Machine-learning estimates, not calculations

Within ML-estimated r2SCAN+rVV10, cubic Ti₃InN(110)/monoclinic CuAl(001) is found to have a work of separation of 3.7 J/m².

Within ML-estimated r2SCAN+rVV10, cubic Bi₂Ru₂O₇(111)/cubic C(111) (remark: this method failed a lab check: work of separation) is found to have a work of separation of 4.73 J/m².

orthorhombic ZrSi₂(021)/orthorhombic PbBr₂(001) was studied in ML-estimated r2SCAN+rVV10 (remark: this method failed a lab check: work of separation), where its work of separation equals 0.47 J/m².

cubic PrPt₂(110)/monoclinic LaTaO₄(001) was studied in ML-estimated r2SCAN+rVV10 (remark: this method failed a lab check: work of separation), where its work of separation equals 1.9 J/m².

cubic LaMg₃(111)/cubic HfW₂(111) was studied in ML-estimated r2SCAN+rVV10, where its work of separation equals 3.95 J/m².

Within ML-estimated r2SCAN+rVV10, R32 Ni3S2(21-31) on Fd-3m HfMo2(111) is found to have a work of separation of 3.54 J/m².

cubic Ra(110)/cubic VIr₃(100) was studied in ML-estimated r2SCAN+rVV10, where its work of separation equals 2.48 J/m².

Within ML-estimated r2SCAN+rVV10, P63/mmc Zr(10-11) on Pmn21 TaIrTe4(001) is found to have a work of separation of 1.91 J/m².